Provenance: each value below was estimated by a machine-learned model emulating the named method, and none was calculated or measured. Some random noise has been added.

Turning to the SrSi (relaxed from COD 1538529)/Si(110) heterointerface hosting the Cl_i defect (remark: an idealized interface), the ML-predicted DFT-r2SCAN segregation energy (final minus initial energy as the dopant leaves the semiconductor interior for the best interface site) amounts to about -4.27 eV.
The table lists the ML-predicted DFT-HSE06 binding energy (positive if they attract) (between neutral defects) for a defect pair of substitutional Ag on the Ge site and substitutional Ag on the Si site in zinc-blende SiGe (F-43m, ordered alloy) as 0.9 eV.
Within ML-predicted DFT-HSE06, the binding energy of the complex (neutral pair from neutral constituents, energy released on pairing) for the Cd-C pair (Cd_Si–Cᵢ) in alpha-quartz SiO₂ (P3₂21) comes to about 4.0 eV.
For Bi on Sr's site next to interstitial Cl in tetragonal SrTiO3 (I4/mcm), the ML-predicted DFT-HSE06 E_b (positive means attraction) for neutral pair from neutral constituents is 3.0 eV.
Based on ML-predicted DFT-r2SCAN, the film-substrate work of separation (including relaxation, with the impurity remaining on the surface where it is more stable) for the Al(111)-on-LaB$_{6}$(111) (calcium hexaboride type) interface carrying S at a coverage of 0.85 ML (remark: not checked against measurements) is estimated at 0.8 J/m^2.
With ML-predicted DFT-r2SCAN, the segregation energy per atom (most stable interface position minus a position inside the semiconductor) for an extra vanadium atom between lattice sites where LaCu$_{2}$ meets Si(111) (remark: an idealized interface) is -1.34 eV.
When a-Al$_{0.7}$Ca$_{0.3}$O$_{1.35}$ on SiGe$_{3}$(001) with Mn at an interstitial site at the interface (remark: an idealized interface; a learned potential made the glass) is treated with ML-predicted DFT-r2SCAN, the interface segregation energy (lowest-energy interface site minus semiconductor bulk site) is about -0.74 eV.
